Estimates, from a fitted model

# ML-estimated bandgap [eV]; ML-estimated bulk modulus K [GPa]; ML-estimated optical dielectric constant
S8TbV4 = 0.27 98 13.3
As2Cl3NaO13 = 5.5 22.6 2.67
Al0.49Ga0.51As = 2.0 75 9.3
ZnS0.9Te0.1 = 3.2 76 5.4
Si0.0222Ge0.7178V0.21O2 = 3.4 69 3.32
Zn0.96Mn0.04Te = 2.3 49.7 7.4
Ag2SiTe4Zn = 1.6 43.1 8.4
Al0.2In0.8N = 1.6 145 6.0
PdY0.99Gd0.01AuTe3 = 0.33 53 14.3
Gd3Hg2O20Sb3W2 = 3.5 131 4.42
Cd4In5RbSe12 = 1.7 27.9 6.1
Ca2CdSb0.03Te0.97O6 (P21/c) = 3.9 135 3.65
Mo0.5Sn0.5S1.44Se0.56 = 1.1 41.7 11.6
Ag0.06Cu2.94PSe4 = 1.4 74 10.4
Rb2KTm0.8Er0.2Cl6 = 6.7 17.9 2.49
NaLaGeO4 = 5.2 87 3.34
Li2N2O4 = 3.1 25.7 2.51
SrTe0.99S0.01 = 3.6 37.7 5.3
Tl3LiSn2O6 = 2.7 54 5.1
Li2DyNO5 = 4.3 76 3.12
Ba2Ru2S3O2 = 0.34 75 10.1
GdInS5Sr2 = 2.8 56 5.5
Er2P4S16Sr3 = 3.1 38.1 5.00
B8Ge17O58Sr12 = 5.2 103 2.97
As2TeS2 = 1.6 19.6 11.0
Zr0.94Y0.06O1.9709 = 5.4 185 4.83
AgGa0.5Al0.5TeSe = 1.9 47.8 7.1
Y0.9Sc0.1SeBO2 (Cmc21) = 3.2 52 3.79
Cr2O2.7C0.3 = 2.5 190 5.7
Na2MgSnS4 = 2.9 30.6 4.32
FeBi(TeO3)3 = 2.4 56 5.0
Cu2ZnSn0.16Ge0.84S4 = 2.0 81 7.0